Machine-learned estimates follow: all values approximate what the named method would give, and none is a calculation or measurement. Some random noise has been added.

For In(101) on fluorite-type BaF2(111) with 1.1e15 atoms/cm² of S between them (remark: not checked against measurements), the interfacial work of separation (both surfaces relaxed, impurity retained by the one that binds it more strongly) expected from estimated r²SCAN is 0.00 J m-2.
In the case of a nearest-neighbor Al_i–Li_Ga pair in zinc-blende gallium(III) antimonide, the Eb for neutral defects (positive means attraction) from estimated HSE06 is about 1.47 eV.
Using estimated r2SCAN+rVV10, we find that the interfacial work of separation (both surfaces relaxed, impurity retained by the one that binds it more strongly) for an interface holding 0.90 ML of Cl between Sb(0001) and orthorhombic perovskite-type LaGaO3(120) (remark: this method failed a lab check: a work of adhesion's change between two substrates) is 0.59 J m-2.
Density functional theory with estimated r²SCAN puts the segregation energy for substitutional N on the Si site located at the SiGe(100)/ErSi boundary (remark: an idealized interface) at -4.5 eV.
With the estimated HSE06 functional, the binding energy E_b for neutral pair from neutral constituents (energy cost of separating the pair) for the vacancy-Na pair (V_O–Na_i) in o-hafnium dioxide (Pca2_1) works out to 1.5 eV.
Estimated HSE06 | interstitial Al paired with a N atom occupying a Si lattice site in zinc-blende SiGe (F-43m, no. 216, ordered alloy) | pair binding energy (energy released on pairing) for neutral pair from neutral constituents | about 3.40 eV
Next is La on Ge's site next to Se on O's site in rutile GeO2 (P42/mnm), where estimated HSE06 puts the binding energy (positive if they attract) (between neutral defects) at 0.72 eV.
We report the estimated r²SCAN dopant segregation energy for interstitial Fe at the junction of NbSi2 and SiGe(100) (remark: an idealized interface) as -3.5 eV.
If you need the binding energy E$_{b}$ (isolated defects minus complex) for neutral defects for Br on Te's site next to interstitial B in zinc-blende CdTe (F-43m), estimated HSE06 gives 0.7 eV.
The estimated HSE06 result for the binding energy of the complex for neutral defects (energy cost of separating the pair) of interstitial Mo next to interstitial N in diamond-cubic Ge (Fd-3m) is 2.4 eV.
Entry for the complex formed when one Pt atom in an interstitial position joins the InV cluster in α-germanium (remark: all defects neutral): estimated HSE06 interstitial-to-cluster binding energy = about 3.3 eV.
Question: For a layer of TiN(001) on a substrate of TaN(001) (rock salt type) with O at a dose of 1.3e15 cm^-2 sandwiched between them (remark: not checked against measurements), what is the film-substrate work of separation (including relaxation, with the impurity remaining on the surface where it is more stable) in estimated r²SCAN? Answer: 1.0 J m-2.
With the estimated r²SCAN functional, the best-site segregation energy (interface minus semiconductor interior) for N substituting for Si at the interface of Si(110) with an overlayer of ScNi2Ga (remark: an idealized interface) works out to -2.5 eV.
